crystal  method  remark  W<sub>sep</sub> [J/m^2]
CuAlS<sub>2</sub> (101) (I-42d)/Ra (110) (Im-3m), lattice match 4  ML-r²SCAN+rVV10  this method failed a lab check  1.48
RuB<sub>2</sub> (100) (Pmmn)/Ba<sub>3</sub>As<sub>14</sub> (010) (P2<sub>1</sub>/c)  ML-r²SCAN+rVV10  this method failed a lab check  1.57
ZrO<sub>2</sub> (100) (Pca2<sub>1</sub>)/YNiSb (100) (F-43m)  ML-r²SCAN+rVV10  this method failed a lab check  1.56
CaMg<sub>2</sub>N<sub>2</sub> (0001) (P-3m1)/CuInS<sub>2</sub> (110) (I-42d)  ML-r²SCAN+rVV10  this method failed a lab check  0.98
PtGe (101) (Pnma)/PbZrO<sub>3</sub> (001) (Pbam)  ML-r²SCAN+rVV10  this method failed a lab check  1.30
Fm-3m Pd(111) on I41/amd Sn(101)  ML-r²SCAN+rVV10  this method failed a lab check  3.16
ZrGe (001) (Pnma)/CsN<sub>3</sub> (110) (I4/mcm)  ML-r²SCAN+rVV10  this method failed a lab check  0.42
Pm-3n Nb3Ge(100) on Fd-3m MgIn2S4(100)  ML-r²SCAN+rVV10  this method failed a lab check  2.77
P63/mmc Pt2B(10-10) on P63/mmc BN(0001)  ML-r²SCAN+rVV10  this method failed a lab check  0.48
NiO (100) (Fm-3m)/YNiSb (110) (F-43m)  ML-r²SCAN+rVV10  this method failed a lab check  1.52
I-42d CdSnAs2(100) on R-3 CaPtF6(01-12)  ML-r²SCAN+rVV10  this method failed a lab check  0.54
Ti<sub>2</sub>GaN (10-10) (P6<sub>3</sub>/mmc)/CuBS<sub>2</sub> (101) (I-42d)  ML-r²SCAN+rVV10  this method failed a lab check  1.30
P63/mmc Pt2B(0001) on Pm-3m MgPd(110)  ML-r²SCAN+rVV10  this method failed a lab check  3.22
SrTiO<sub>3</sub> (100) (Pm-3m)/ZnS (110) (F-43m)  ML-r²SCAN+rVV10  this method failed a lab check  0.68
LaMg<sub>2</sub> (110) (Fd-3m)/Bi<sub>2</sub>Te<sub>2</sub>Se (0001) (R-3m)  ML-r²SCAN+rVV10  this method failed a lab check  1.51
Fm-3m HfN(100) on I4/mmm WSi2(001), fit 2  ML-r²SCAN+rVV10  this method failed a lab check  2.92
LaRh (001) (Cmcm)/KHoS<sub>2</sub> (10-14) (R-3m)  ML-r²SCAN+rVV10  this method failed a lab check  1.06
Nb<sub>2</sub>O<sub>5</sub> (001) (C2/c)/SnTe (100) (Fm-3m)  ML-r²SCAN+rVV10  this method failed a lab check  0.39
NaCl (100) (Fm-3m)/TiC (100) (Fm-3m)  ML-r²SCAN+rVV10  this method failed a lab check  0.37
BaO (100) (Fm-3m)/SnS<sub>2</sub> (0001) (P-3m1), lattice match 2  ML-r²SCAN+rVV10  this method failed a lab check  0.43
BiF<sub>3</sub> (010) (Pnma)/AuSn (10-11) (P6<sub>3</sub>/mmc)  ML-r²SCAN+rVV10  this method failed a lab check  0.54
Rb<sub>2</sub>Se (110) (Fm-3m)/WSe<sub>2</sub> (0001) (P6<sub>3</sub>/mmc)  ML-r²SCAN+rVV10  this method failed a lab check  0.27
Pnma Sb2S3(101) on P63mc ZnO(10-10)  ML-r²SCAN+rVV10  this method failed a lab check  0.67
ZnSe (110) (F-43m)/TaTe<sub>4</sub> (110) (P4/mcc)  ML-r²SCAN+rVV10  this method failed a lab check  0.29
Tl (0001) (P6<sub>3</sub>/mmc)/InAs (110) (F-43m)  ML-r²SCAN+rVV10  this method failed a lab check  0.69
YNi<sub>2</sub> (110) (Fd-3m)/Ag<sub>2</sub>BaS<sub>2</sub> (0001) (P-3m1)  ML-r²SCAN+rVV10  this method failed a lab check  2.42
P-3m1 CaO2H2(0001) on Fd-3m Ag2MoO4(110)  ML-r²SCAN+rVV10  this method failed a lab check  0.58
V<sub>2</sub>Se<sub>9</sub> (110) (C2/c)/Cs<sub>2</sub>O (0001) (R-3m)  ML-r²SCAN+rVV10  this method failed a lab check  0.38
P-3m1 CaCd2As2(0001) on Fddd TiSi2(001)  ML-r²SCAN+rVV10  this method failed a lab check  1.38
RbI (110) (Fm-3m)/Te<sub>2</sub>O<sub>5</sub> (001) (P2<sub>1</sub>)  ML-r²SCAN+rVV10  this method failed a lab check  0.38
Cu<sub>2</sub>GeTe<sub>3</sub> (010) (Imm2)/PtP<sub>2</sub> (100) (Pa-3)  ML-r²SCAN+rVV10  this method failed a lab check  1.12
HfO<sub>2</sub> (110) (Pca2<sub>1</sub>)/AlN (10-10) (P6<sub>3</sub>mc)  ML-r²SCAN+rVV10  this method failed a lab check  2.55